Formula & Space group & Case & Theory & Remark & Result \\
\hline
magnesium oxide & - & Zn-on-Mg substitution, in the growth regime where the defect forms most readily & ML-r2SCAN with HSE06 band edges & further charges may be stable & formation energy with the Fermi level at midgap 0.4 eV \\
TbBi$_{2}$O$_{4}$Br & P4/mmm & Ho-on-Tb substitution, in the growth regime where the defect forms most readily & ML-r2SCAN with HSE06 band edges & further charges may be stable & formation energy with the Fermi level at midgap -0.1 eV \\
SrGaAlS$_{4}$ & P4/nbm & Bi-on-S substitution, in the growth regime where the defect forms most readily & ML-r2SCAN with HSE06 band edges & further charges may be stable & formation energy with the Fermi level at midgap 2.1 eV \\
AlSiCN & P3m1 & H interstitial defect & an ML model of the study of a defect (r2SCAN+rVV10, against HSE06's band edges) & further charges may be stable & defect formation energy E$_{f}$ (E$_{F}$ at midgap, most favorable chemical potentials) 2.5 eV \\
HgZnS2 & Pmc21 & Hg vacancy, in the growth that favours it most & ML-r2SCAN+rVV10 with HSE06 band edges & further charges may be stable & formation energy with the Fermi level at midgap 1.5 eV \\
KDyS2 & R-3m & Pr on Dy's site, in the growth that favours it most & ML-r2SCAN+rVV10 with HSE06 band edges & further charges may be stable & formation energy with the Fermi level at midgap 0.1 eV \\
ordered Sn$_{0.5}$Ge$_{0.5}$O$_{2}$ & Cmmm & Li interstitial defect & an ML model of the study of a defect (r2SCAN, against HSE06's band edges) & further charges may be stable & defect formation energy E$_{f}$ (E$_{F}$ at midgap, most favorable chemical potentials) -0.3 eV \\
Sr$_{3}$LaAs$_{2}$Te & C2 & As antisite on the La site, in the growth regime where the defect forms most readily & ML-r2SCAN with HSE06 band edges & further charges may be stable & formation energy with the Fermi level at midgap 2.1 eV \\
Dy2ZnS4 & Pnma & Pt on Dy's site, in the growth that favours it most & ML-r2SCAN with HSE06 band edges & further charges may be stable & formation energy with the Fermi level at midgap 1.5 eV \\
Mg$_{5}$ZnS$_{6}$ & C2/m & C-on-S substitution, in the growth regime where the defect forms most readily & ML-r2SCAN with HSE06 band edges & further charges may be stable & formation energy with the Fermi level at midgap 4.0 eV \\
AgTa$_{3}$O$_{8}$ & Cmcm & Be interstitial defect, in the growth regime where the defect forms most readily & ML-r2SCAN with HSE06 band edges & further charges may be stable & formation energy with the Fermi level at midgap 1.5 eV \\
Ag$_{2}$MgGeSe$_{2}$S$_{2}$ & C2 & Ti-on-Mg substitution & an ML model of the study of a defect (r2SCAN, against HSE06's band edges) & further charges may be stable & defect formation energy E$_{f}$ (E$_{F}$ at midgap, most favorable chemical potentials) 1.2 eV \\
ordered Ga$_{0.25}$Al$_{0.75}$N & Pm & Hg-on-Al substitution & an ML model of the study of a defect (r2SCAN, against HSE06's band edges) & further charges may be stable & defect formation energy E$_{f}$ (E$_{F}$ at midgap, most favorable chemical potentials) 4.5 eV \\
ordered GaSb$_{0.25}$As$_{0.75}$ & P$\bar{4}$3m & Sr-on-As substitution, in the growth regime where the defect forms most readily & ML-r2SCAN+rVV10 with HSE06 band edges & further charges may be stable & formation energy with the Fermi level at midgap 3.1 eV \\
Bi$_{6}$CdO$_{7}$(PO$_{4}$)$_{2}$ & C2 & Cd antisite on the Bi site, in the growth regime where the defect forms most readily & ML-r2SCAN with HSE06 band edges & further charges may be stable & formation energy with the Fermi level at midgap 0.7 eV \\
Ca$_{2}$LaVO$_{6}$ & Pca2$_{1}$ & O vacancy, in the growth regime where the defect forms most readily & ML-r2SCAN with HSE06 band edges & further charges may be stable & formation energy with the Fermi level at midgap -1.1 eV \\
DySnSbS$_{6}$ & P4$_{2}$/mnm & Rh-on-Sn substitution & an ML model of the study of a defect (r2SCAN, against HSE06's band edges, with one trapped carrier's self-interaction removed) & further charges may be stable & defect formation energy E$_{f}$ (E$_{F}$ at midgap, most favorable chemical potentials) 0.8 eV \\
MgHfI$_{3}$Cl$_{3}$ & R3 & Se-on-Cl substitution & an ML model of the study of a defect (r2SCAN+rVV10, against HSE06's band edges, with one trapped carrier's self-interaction removed) & further charges may be stable & defect formation energy E$_{f}$ (E$_{F}$ at midgap, most favorable chemical potentials) 0.9 eV \\
ordered MgSe$_{0.2}$S$_{0.8}$ & C2/m & F-on-S substitution, in the growth regime where the defect forms most readily & ML-r2SCAN with HSE06 band edges & further charges may be stable & formation energy with the Fermi level at midgap 0.2 eV \\
MgC$_{20}$N$_{2}$F$_{28}$ & P$\bar{1}$ & Al-on-Mg substitution & an ML model of the study of a defect (r2SCAN+rVV10, against HSE06's band edges) & further charges may be stable & defect formation energy E$_{f}$ (E$_{F}$ at midgap, most favorable chemical potentials) 2.1 eV \\
SrIn$_{2}$P$_{2}$ & P6$_{3}$/mmc & P vacancy, in the growth regime where the defect forms most readily & ML-r2SCAN+rVV10 with HSE06 band edges & further charges may be stable & formation energy with the Fermi level at midgap 1.8 eV \\
Gd$_{6}$MoO$_{12}$ & R$\bar{3}$ & H interstitial defect, in the growth regime where the defect forms most readily & ML-r2SCAN with HSE06 band edges & further charges may be stable & formation energy with the Fermi level at midgap -0.1 eV \\
LiCd2GaS4 & I-42m & Cd vacancy, in the growth that favours it most & ML-r2SCAN with HSE06 band edges & further charges may be stable & formation energy with the Fermi level at midgap 1.9 eV \\
ordered AlSb$_{0.125}$As$_{0.875}$ & F$\bar{4}$3m & O-on-Sb substitution & an ML model of the study of a defect (r2SCAN, against HSE06's band edges, with one trapped carrier's self-interaction removed) & further charges may be stable & defect formation energy E$_{f}$ (E$_{F}$ at midgap, most favorable chemical potentials) 2.2 eV \\
niobium pentoxide & C2/c & S-on-O substitution, in the growth regime where the defect forms most readily & ML-r2SCAN with HSE06 band edges & further charges may be stable & formation energy with the Fermi level at midgap 0.8 eV \\
strontium aluminate & P2$_{1}$/c & Ga-on-Al substitution & an ML model of the study of a defect (r2SCAN, against HSE06's band edges) & further charges may be stable & defect formation energy E$_{f}$ (E$_{F}$ at midgap, most favorable chemical potentials) 0.3 eV \\
CuAlSe2 & I-42d & Si on Al's site, in the growth that favours it most & ML-r2SCAN with HSE06 band edges & further charges may be stable & formation energy with the Fermi level at midgap 0.9 eV \\
LiAuCO3 & P21/c & Fe on Li's site, in the growth that favours it most & ML-r2SCAN with HSE06 band edges & further charges may be stable & formation energy with the Fermi level at midgap 2.5 eV \\
aluminum tantalate & Pbcn & H interstitial defect & an ML model of the study of a defect (r2SCAN, against HSE06's band edges) & further charges may be stable & defect formation energy E$_{f}$ (E$_{F}$ at midgap, most favorable chemical potentials) 0.1 eV \\
InAsS$_{4}$ & I$\bar{4}$ & S vacancy, in the growth regime where the defect forms most readily & ML-r2SCAN+rVV10 with HSE06 band edges & further charges may be stable & formation energy with the Fermi level at midgap 1.1 eV \\
hafnium triselenide & P2$_{1}$/m & F-on-Se substitution, in the growth regime where the defect forms most readily & ML-r2SCAN+rVV10 with HSE06 band edges & further charges may be stable & formation energy with the Fermi level at midgap 1.4 eV \\
MgAs$_{2}$ & I4$_{1}$22 & O-on-As substitution, in the growth regime where the defect forms most readily & ML-r2SCAN with HSE06 band edges & further charges may be stable & formation energy with the Fermi level at midgap 3.6 eV \\